formula & symmetry & system & method & remark & result \\
\hline
IrNi & P4/nmm & (001) surface & an ML model of the study of adsorption in HSE06+D4 (starting from r²SCAN's structures) & - & hydrogen adsorption energy E$_{ads}$ at the HSE06-D4 level -0.65 eV \\
SrTeO$_{4}$ & #125 & O self-interstitial, in the growth that favours it most & ML-r²SCAN with HSE06 band edges & further charges may be stable & formation energy with the Fermi level at midgap 2.69 eV \\